Values estimated by a neural network for real and hypothetical materials (not calculations).

Calculations on In3Ga5Mo6O21 in I4/mmm with ML-r²SCAN yield a predicted energy gap of 0.48 eV.